{"compound": "Cs8Cd7HgBr24", "space_group": "Pmn21", "method": "ML-r²SCAN+rVV10 shifted to the HSE06 gap", "refractive index in the long-wavelength limit": 1.9}
{"compound": "Be2SnSiP4", "space_group": "I-4", "method": "ML-r²SCAN+rVV10 shifted to the HSE06 gap", "refractive index in the long-wavelength limit": 3.0}